Estimates, from a fitted model

For each compound: ML-estimated volume per atom [Å³]; ML-estimated enthalpy of formation [eV/atom]; ML-estimated Debye temperature [K]
ZrI7CNa4F5 is 29 -1.8 137
Bi(FeSe)3 is 19.7 -0.33 192
Sr2NiGe is 28 -0.48 220
CuW3Se9 is 22 -0.38 198
Nb3I7 is 32 -0.61 143
Ba3LiTl2FeF12 is 16.5 -3.2 242
Rb2SrPt2C8N8 is 20 -0.18 184
Re3Se7H7 is 17.8 -0.18 165
Rb2CuI4(H2O)2 is 25 -1.0 137
Si9BH5IBr2O2 is 20 -0.52 241
KDy2Te5Ag3 (Cmcm) is 30 -1.0 169
LuH3FeWO7 is 10.5 -2.0 343
C7H9NaCl2Rh is 11.8 -0.21 250
NaZrB5O11F is 11.9 -2.8 527
Sr2NiH6 is 11.2 -0.47 409
BaNa4Tm2W4Se14 is 25 -1.1 182